Estimated by a model fitted to DFT

estimated HSE06 predicts that a complex of Al replacing a Si atom and a Fe atom at an interstitial site in 3C-SiC has a stabilization energy of the pair in Al_Si(0) + Fe_i(+2) → Al_Si–Fe_i(+2) of 1.46 eV.